Estimates for ideal, clean interfaces

compound; functional; remark; W_sep [J/m^2]
Pnma ThS2(100) on P4/nmm LaOBr(001); surrogate r2SCAN+rVV10; -; 0.2
hexagonal Sc2O2S(0001)/hexagonal MoTe2(0001) interface; surrogate r2SCAN+rVV10; -; 0.4
zinc-blende ZnTe(110)/tetragonal Cu2ZnSiTe4(110) interface; surrogate r2SCAN+rVV10; -; 0.6
cubic LaZn(110)/rock-salt HoS(100) interface; surrogate r2SCAN+rVV10; -; 1.4
cubic ScPt3(111)/cubic SiGe(110) interface; surrogate r2SCAN+rVV10; this method failed a lab check: work of separation; 3.2
tetragonal ZnGeP2(110)/monoclinic As2Te3(001) interface; surrogate r2SCAN+rVV10; -; 0.5
tetragonal TiH2(101)/triclinic Fe3Al2Si3(001) interface; surrogate r2SCAN+rVV10; this method failed a lab check: work of separation; 2.5
Fm-3m LaSe(100) on Pnma YCuS2(100); surrogate r2SCAN+rVV10; this method failed a lab check: work of separation; 0.8
orthorhombic Ti9Se2(100)/δ-NbN(100) interface; surrogate r2SCAN+rVV10; -; 3.8
tetragonal MoO2(101)/rhombohedral MoS2(0001) interface; surrogate r2SCAN+rVV10; this method failed a lab check: work of separation; 0.7
orthorhombic PdSi(011)/tetragonal Sn(101) interface; surrogate r2SCAN+rVV10; -; 1.6
WC-type MoP(10-10)/cubic PbSe(100) interface; surrogate r2SCAN+rVV10; this method failed a lab check: work of separation; 1
Rh(001) deposited on YSi(111); surrogate r2SCAN+rVV10; this method has passed no lab check, and failed one on pairs that react; 4.1
Ru(0001) deposited on brookite-structured TiO2(110); surrogate r2SCAN+rVV10; this method failed a lab check: a work of adhesion's change between two substrates; 1.4
Pm-3m BaZrO3(100) on R-3m RbDyS2(0001); surrogate r2SCAN+rVV10; -; 0.4
cubic Co2MnSi(111)/rhombohedral PdCoO2(01-12) interface; surrogate r2SCAN+rVV10; -; 3
cubic YP(100)/cubic ScSe(100) interface; surrogate r2SCAN+rVV10; -; 1.5
fcc Co(111)/c-BN(111)A interface; surrogate r2SCAN+rVV10; this method failed a lab check: work of separation; 3.8
orthorhombic YGe(010)/hexagonal BeO(10-10) interface; surrogate r2SCAN+rVV10; this method failed a lab check: work of separation; 1.6
fcc Pd(111)/cubic Nb3Sn(110) interface; surrogate r2SCAN+rVV10; -; 5.4
F-43m BN(110) on P2/c GdTaO4(001); surrogate r2SCAN+rVV10; -; 1.6
Pnma LaScO3(100) on P21/c Ca3WO6(010); surrogate r2SCAN+rVV10; -; 2.7
fcc Th(111)/1T-PtTe2(0001) interface; surrogate r2SCAN+rVV10; -; 1.8
I4/mcm Hf2Ge(101) on P63/mmc Ru2B3(10-12); surrogate r2SCAN+rVV10; -; 4.4
R-3c Ti2O3(0001) on R-3c InF3(0001); surrogate r2SCAN+rVV10; this method failed a lab check: work of separation; 2.7
trirutile MgSb2O6(100)/cubic BaSnO3(100) interface; surrogate r2SCAN+rVV10; -; 1.1
fcc Cu(111)/tetragonal BiOI(001) interface; surrogate r2SCAN+rVV10; this method failed a lab check: work of separation; 0.5
P6/mmm BaAg5(10-10) on Pm-3n V3Si(111); surrogate r2SCAN+rVV10; -; 2.6
Sn(100) deposited on α-cristobalite-structured SiO2(101); surrogate r2SCAN+rVV10; this method failed a lab check: a work of adhesion's change between two substrates; 0.3
bcc Nb(100)/cubic YSe(100) interface; surrogate r2SCAN+rVV10; -; 1.8
rhombohedral Sb2TeSe2(0001)/InSe(0001) (P-6m2) interface; surrogate r2SCAN+rVV10; -; 0.3
C15 LuIr2(111)/cubic YB12(111) interface; surrogate r2SCAN+rVV10; -; 6.1